Properties predicted by machine learning for known or invented materials (not simulated directly)

[ML-r2SCAN+rVV10] ZrLiSe2 in P-3m1: formation energy = -1.56 eV/atom